Q: What does ML-r2SCAN+U give for rhombohedral Sr24Nb15VO64 (R3m, No. 160)?
A: The orientation-averaged linear expansion coefficient α(300 K) is 10.5 10⁻⁶/K.

Q: What does ML-r2SCAN give for hexagonal AlSb (P6_3/mmc, No. 194)?
A: The orientation-averaged linear expansion coefficient α(300 K) is 15.5 10⁻⁶/K.

Q: What does ML-r2SCAN, quasi-harmonic to first order give for orthorhombic Y3Ag4Al4 (Immm, No. 71)?
A: The direction-averaged linear expansion coefficient αL(300 K) computed with the r2SCAN functional is 13.6 10⁻⁶/K.

Q: What does ML-r2SCAN, quasi-harmonic to first order give for orthorhombic La2Sn2O5 (Pnma, No. 62)?
A: The direction-averaged linear expansion coefficient αL(300 K) computed with the r2SCAN functional is 8.9 10⁻⁶/K.

Q: What does ML-r2SCAN give for trigonal Mg4CoRe3Si6Pd10 (P321, No. 150)?
A: The orientation-averaged linear expansion coefficient α(300 K) is 10.4 10⁻⁶/K.

Task: estimate the ML-r2SCAN, quasi-harmonic to first order result for cubic Sc3PbC (Pm-3m, No. 221).
Answer: direction-averaged linear expansion coefficient αL(300 K) computed with the r2SCAN functional 8.9 10⁻⁶/K

Task: estimate the ML-r2SCAN, quasi-harmonic to first order result for tetragonal Zr7Ti11PtC7N3 (I4_1md, No. 109).
Answer: direction-averaged linear expansion coefficient αL(300 K) computed with the r2SCAN functional 6.1 10⁻⁶/K

Q: What does ML-r2SCAN, quasi-harmonic to first order give for trigonal Ta3Al3Ni5W (P3m1, No. 156)?
A: The direction-averaged linear expansion coefficient αL(300 K) computed with the r2SCAN functional is 7.3 10⁻⁶/K.

Q: What does ML-r2SCAN, quasi-harmonic to first order give for cubic AlZn5Ga2Cu6Ag (F-43m, No. 216)?
A: The direction-averaged linear expansion coefficient αL(300 K) computed with the r2SCAN functional is 19.6 10⁻⁶/K.

Q: What does ML-r2SCAN give for orthorhombic BaTa2O6 (Pnma, No. 62)?
A: The orientation-averaged linear expansion coefficient α(300 K) is 8.6 10⁻⁶/K.

Task: estimate the ML-r2SCAN, quasi-harmonic to first order result for tetragonal AlTiNbO6 (P4_2nm, No. 102).
Answer: direction-averaged linear expansion coefficient αL(300 K) computed with the r2SCAN functional 6.6 10⁻⁶/K

Q: What does ML-r2SCAN give for orthorhombic Zn8In8Al7BO32 (Fmm2, No. 42)?
A: The orientation-averaged linear expansion coefficient α(300 K) is 5.3 10⁻⁶/K.

Q: What does ML-r2SCAN give for GaAlSeS2 (Cc)?
A: The orientation-averaged linear expansion coefficient α(300 K) is 8.9 10⁻⁶/K.

Q: What does ML-r2SCAN+U give for orthorhombic CuRhO2 (Pmna, No. 53)?
A: The orientation-averaged linear expansion coefficient α(300 K) is 4.2 10⁻⁶/K.

Q: What does ML-r2SCAN+rVV10, quasi-harmonic to first order give for cubic In16BiMn15 (I-43m, No. 217)?
A: The direction-averaged linear expansion coefficient αL(300 K) computed with the r2SCAN functional is 19.3 10⁻⁶/K.

Task: estimate the ML-r2SCAN, quasi-harmonic to first order result for orthorhombic Sc3Mn2Ga6 (Pmmn, No. 59).
Answer: direction-averaged linear expansion coefficient αL(300 K) computed with the r2SCAN functional 14.4 10⁻⁶/K

Task: estimate the ML-r2SCAN result for triclinic C11H17ClO2 (P-1, No. 2).
Answer: orientation-averaged linear expansion coefficient α(300 K) 25.9 10⁻⁶/K

Task: estimate the ML-r2SCAN result for MoSn2 (Pnma).
Answer: orientation-averaged linear expansion coefficient α(300 K) 9.0 10⁻⁶/K

Q: What does ML-r2SCAN, quasi-harmonic to first order give for tetragonal Mn7Ni4Pt5 (P4mm, No. 99)?
A: The direction-averaged linear expansion coefficient αL(300 K) computed with the r2SCAN functional is 11.4 10⁻⁶/K.

Q: What does ML-r2SCAN, quasi-harmonic to first order give for orthorhombic ThCoB4 (Pbam, No. 55)?
A: The direction-averaged linear expansion coefficient αL(300 K) computed with the r2SCAN functional is 6.9 10⁻⁶/K.

Task: estimate the ML-r2SCAN, quasi-harmonic to first order result for trigonal LaAlTeO6 (P312, No. 149).
Answer: direction-averaged linear expansion coefficient αL(300 K) computed with the r2SCAN functional 4.0 10⁻⁶/K

Task: estimate the ML-r2SCAN+rVV10, quasi-harmonic to first order result for C21H13N3O2 (P-1).
Answer: direction-averaged linear expansion coefficient αL(300 K) computed with the r2SCAN functional 19.4 10⁻⁶/K

Q: What does ML-r2SCAN, quasi-harmonic to first order give for cubic Sr8NiFe6YO24 (Pm-3m, No. 221)?
A: The direction-averaged linear expansion coefficient αL(300 K) computed with the r2SCAN functional is 13.6 10⁻⁶/K.

Q: What does ML-r2SCAN, quasi-harmonic to first order give for monoclinic Al2Hf3N5 (C2/m, No. 12)?
A: The direction-averaged linear expansion coefficient αL(300 K) computed with the r2SCAN functional is 6.9 10⁻⁶/K.

Task: estimate the ML-r2SCAN result for tetragonal Ca3Ti2O7 (I4/mmm, No. 139).
Answer: orientation-averaged linear expansion coefficient α(300 K) 11.9 10⁻⁶/K

Q: What does ML-r2SCAN, quasi-harmonic to first order give for orthorhombic BiRu2P (Cmcm, No. 63)?
A: The direction-averaged linear expansion coefficient αL(300 K) computed with the r2SCAN functional is 9.2 10⁻⁶/K.

Q: What does ML-r2SCAN, quasi-harmonic to first order give for Hf2PtSi3 (Fmmm)?
A: The direction-averaged linear expansion coefficient αL(300 K) computed with the r2SCAN functional is 8.2 10⁻⁶/K.

Q: What does ML-r2SCAN give for orthorhombic InTa3N6 (Pbca, No. 61)?
A: The orientation-averaged linear expansion coefficient α(300 K) is 6.7 10⁻⁶/K.

Task: estimate the ML-r2SCAN+rVV10, quasi-harmonic to first order result for cubic Ca3Sb2 (P2_13, No. 198).
Answer: direction-averaged linear expansion coefficient αL(300 K) computed with the r2SCAN functional 15.1 10⁻⁶/K

Q: What does ML-r2SCAN give for monoclinic Si2GeB4N (P2_1, No. 4)?
A: The orientation-averaged linear expansion coefficient α(300 K) is 4.0 10⁻⁶/K.

Task: estimate the ML-r2SCAN, quasi-harmonic to first order result for orthorhombic BaGdAlO4 (P2_12_12_1, No. 19).
Answer: direction-averaged linear expansion coefficient αL(300 K) computed with the r2SCAN functional 9.9 10⁻⁶/K

Q: What does ML-r2SCAN, quasi-harmonic to first order give for triclinic C17H16O5 (P-1, No. 2)?
A: The direction-averaged linear expansion coefficient αL(300 K) computed with the r2SCAN functional is 21.8 10⁻⁶/K.